Approximate values from a learned model for known or invented materials (not simulated directly):

[ML-r2SCAN+rVV10] Bi3Se6Y (No. 11): linear pressure coefficient of E_g = 15 meV/GPa
[ML-r2SCAN shifted to the HSE06 gap] Li2O13Si5Sr2 (No. 2): optical anisotropy Δn in the long-wavelength limit = 0.0115
[ML-r2SCAN+U] La2O4V (No. 14): gravimetric heat capacity at constant volume (298 K) = 0.371 J/g·K
[ML-r2SCAN+U shifted to the HSE06 gap] SrLaAlTiO6 (F-43m): optical absorption edge at 10 μm⁻¹ (direct transitions only) = 4.98 eV
[ML-DFT-r2SCAN] AuCu2Rh2Zn2 (No. 12): electrical resistivity times electron mean free path (ρ·λ) for transport along the best axis = 11.0 ×10⁻¹⁶ Ω m²
[ML-r2SCAN+rVV10] Ca2S8Si3 (No. 166), T = 300 K: median free path of the heat carriers = 29.3 nm
[ML-DFT-r2SCAN] BaLa2O4 (P2/m): max. phonon frequency = 552 cm-1
[ML-DFT-r2SCAN] V6MnAl (Pm-3): Debye temp. = 550 K
[ML-DFT-r2SCAN] Cu3ZnF8 (P1): predicted a_V (lowest direct gap) = 1.27 eV
[ML-r2SCAN+U+rVV10] CaV2FeF15 (P21): theoretical density = 3.21 g/cm^3
[ML-DFT-r2SCAN] Hf2HgPd3 (No. 99): imaginary part of the dielectric constant due to interband transitions at 2 eV = 11.7
[ML-DFT-r2SCAN] CInTiZr (No. 186): transverse sound velocity = 3.78 km s⁻¹